* Cs2PbCd2Te4 (C2/m, #12): ML-HSE06 predicted band-gap energy 1.90 eV
* interface of GaAs0.25Sb0.75 with GaSb, pseudomorphic on In0.3125Al0.6875As0.4375Sb0.5625(001): ML-HSE06 with spin–orbit coupling (remark: this method failed a lab check) E_v(GaAs0.25Sb0.75) - E_v(GaSb) -0.09 eV
* RbCoHfS3 (P2_1/m, #11): ML-r²SCAN predicted band-gap energy 0.45 eV
* titanite-type CaAlTaO5, Li replacing Ca: ML-r2SCAN with HSE06 band edges (remark: further charges may be stable) transition level ε(0/-) measured from the VBM 1.27 eV
* film of Ti on 4H-SiC(000-1): ML-r2SCAN with HSE06 band edges (remark: this method failed a lab check) n-type Schottky barrier height 0.65 eV
* amorphous Ge33S9Si20Te38: an ML model of a learned potential density (d) 4.42 g/cm^3
* Lu9Nb10N20 (0001) surface (R-3m, #166): ML-r²SCAN workfunction 6.39 eV
* BaSr6La8 (R-3): ML-r²SCAN predicted band-gap energy 0.00 eV
* Mn4Hf (C2/m, #12): ML-r²SCAN plasma frequency 2.09 eV
* KGd2NbO6 (C2/m): ML-HSE06 with spin-orbit coupling where it matters, over all directions m_e* 3.2 m0
* amorphous P26In11Te63: ML-r²SCAN (remark: a learned potential made the glass) static relative permittivity ε_r 27.0
* amorphous Pd60Al29Zr11 oxide: ML-r2SCAN+rVV10 (remark: a learned potential made the glass) mass per unit volume 5.32 g/cm^3